Surrogate-model predictions

RbErO2(10-14) covered by Cu(111) was studied in ML-estimated r2SCAN+rVV10 (remark: this method failed a lab check: work of separation), where its interface separation energy equals 0.82 J/m².
Within ML-estimated r2SCAN+rVV10, P63/mmc Cr2AlC(0001) on I4/mmm Bi2O2Se(103) (remark: this method failed a lab check: work of separation) is found to have an interface separation energy of 2.6 J/m².
Within ML-estimated r2SCAN+rVV10, F-43m BP(110) on I4/mmm Bi2O2Se(112) is found to have an interface separation energy of 0.62 J/m².
Ti9Se2(010) covered by Sc3InN(110) was studied in ML-estimated r2SCAN+rVV10, where its interface separation energy equals 1.86 J/m².
Within ML-estimated r2SCAN+rVV10, Y4C5(110) covered by Pt3Ge2(101) is found to have an interface separation energy of 2.38 J/m².
Pm-3n Nb3Te(100) on Pbcn BiVO4(010) was studied in ML-estimated r2SCAN+rVV10 (remark: this method failed a lab check: work of separation), where its interface separation energy equals 2.49 J/m².
Within ML-estimated r2SCAN+rVV10, Ga2Se3(010) covered by RbCl(100) is found to have an interface separation energy of 0.29 J/m².
Within ML-estimated r2SCAN+rVV10, Ge(100) covered by PdF4(100) is found to have an interface separation energy of 3.9 J/m².
Within ML-estimated r2SCAN+rVV10, YbIn(110) covered by Li(100) is found to have an interface separation energy of 1.41 J/m².
Within ML-estimated r2SCAN+rVV10, BaI2(001) covered by CaMg2N2(10-11) is found to have an interface separation energy of 0.36 J/m².
NbSi2(0001) covered by La2BiO2(103) was studied in ML-estimated r2SCAN+rVV10, where its interface separation energy equals 1.71 J/m².
a film of Ga(010) on CrB-type NbB(010) was studied in ML-estimated r2SCAN+rVV10 (remark: this method has passed no lab check, and failed one on pairs that react), where its work of interfacial separation per unit area equals 3.35 J/m².